lithium in copper at 900 K was studied in ML-r²SCAN, where its free energy of solute segregation to grain boundaries equals -0.23 eV.

hafnium in tantalum at 650 K was studied in ML-r²SCAN, where its free energy of solute segregation to grain boundaries equals -0.45 eV.

nickel in rhodium at 900 K was studied in ML-r²SCAN, where its free energy of solute segregation to grain boundaries equals -0.21 eV.

bromine in cobalt at 750 K was studied in ML-r²SCAN, where its free energy of solute segregation to grain boundaries equals -1.19 eV.